Estimated by a model fitted to DFT

matlockite-structured BiOCl (001)/Ca (001) interface
functional: ML-r²SCAN+rVV10
remark: this method failed a lab check: a work of adhesion's change between two substrates
work of separation W_sep: 0.82 J m-2